ML-GGA-PBEsol predicts that tetragonal Y2V2Co6Hg (space group I-4m2) has an electron-phonon resistivity at 300 K of 81 μΩ cm.
ML-r²SCAN predicts that cubic RuO (space group Pm-3m) has an electron-phonon resistivity at 300 K of 15.5 μΩ cm.
ML-r²SCAN predicts that SrZr4AlZn5Pt8 (space group C222) has an electron-phonon resistivity at 300 K of 51 μΩ cm.
ML-r²SCAN predicts that rhombohedral trinickel diselenide (Ni3Se2) (space group R32) has an electron-phonon resistivity at 300 K of 16.1 μΩ cm.
ML-r²SCAN predicts that tetragonal La4Sn2C (space group I4/mmm) has an electron-phonon resistivity at 300 K of 128 μΩ cm.
ML-r²SCAN gives LiZn2Ge (space group F-43m) an electron-phonon resistivity at 300 K of 14.1 μΩ cm.
ML-r²SCAN predicts that Be15Si6Ni13Ir2 (space group P4/mnc) has an electron-phonon resistivity at 300 K of 18.0 μΩ cm.
ML-r²SCAN predicts that tetragonal Mg15Nb2Cr4Rh9 (space group I4/mmm) has an electron-phonon resistivity at 300 K of 37.4 μΩ cm.
ML-r²SCAN predicts that orthorhombic Ba2PtIrN2 (space group Pmmm) has an electron-phonon resistivity at 300 K of 5.6 μΩ cm.
ML-r²SCAN predicts that orthorhombic Ni2ReC2 (space group Pnma) has an electron-phonon resistivity at 300 K of 34.1 μΩ cm.
ML-r²SCAN predicts that hexagonal ZnPt5 (space group P6/mmm) has an electron-phonon resistivity at 300 K of 15.7 μΩ cm.
ML-r²SCAN gives monoclinic HoAl20Cr5B4W3 (space group Pm) an electron-phonon resistivity at 300 K of 75 μΩ cm.
ML-r²SCAN gives monoclinic AgZn3Ga4 (space group C2/m) an electron-phonon resistivity at 300 K of 12.6 μΩ cm.
ML-GGA-PBEsol gives cubic scandium monotelluride (ScTe) (space group Fm-3m) an electron-phonon resistivity at 300 K of 52 μΩ cm.
ML-r²SCAN predicts that TaPd2 (space group Immm) has an electron-phonon resistivity at 300 K of 12.6 μΩ cm.
ML-r²SCAN predicts that hexagonal Ta5Ge3 (space group P6_3/mcm) has an electron-phonon resistivity at 300 K of 90 μΩ cm.